Machine-learning estimates, not calculations

Q: What does ML-DFT (r2SCAN) give for vacancy-mediated hafnium diffusion on the carbon sublattice in 4H-silicon carbide (q = +2)?
A: The migration barrier is 6.17 eV.

Task: estimate the ML-estimated hybrid DFT (HSE06) result for the (Sr_Hf–Co_i) defect complex in baddeleyite-type hafnium oxide.
Answer: binding energy for Sr_Hf[2-] + Co_i[2+] → (Sr_Hf-Co_i)[0] (positive = bound) 1.3 eV

Q: What does surrogate hybrid DFT (HSE06) give for the (Cl_i–Li_i) defect complex in monoclinic zirconia (P21/c, #14)?
A: The binding energy for Cl_i[0] + Li_i[+] → (Cl_i-Li_i)[+] (positive = bound) is 0.28 eV.

Task: estimate the estimated hybrid DFT (HSE06) result for the (Ba_Ga–F_O) defect complex in monoclinic gallium oxide (remark: shallow levels aren't counted).
Answer: trap level Et − Ev (+/0) 0.91 eV

Q: What does ML-hybrid DFT (HSE06) give for the (Br_O–Sr_Mg) defect complex in magnesium oxide (remark: shallow levels aren't counted)?
A: The trap level Et − Ev (2+/+) is 0.33 eV.

Q: What does estimated DFT (r2SCAN) give for migration of the silver interstitial in gallium nitride (q = +1)?
A: The migration barrier is 0.76 eV.

Q: What does ML-hybrid DFT (HSE06) give for the (Al_O–Be_Al) defect complex in sapphire (alumina)?
A: The binding energy for Al_O[5+] + Be_Al[-] → (Al_O-Be_Al)[4+] (positive = bound) is 4.26 eV.